Predictions of a model fitted to DFT for materials that may not exist:

With ML-r2SCAN+rVV10, we obtain for ordered Ga₀.₂₅Al₀.₇₅Sb(2 1 0) surface (P4̄3m, no. 215) (from the bulk band edges) an ionization energy of 4.81 eV.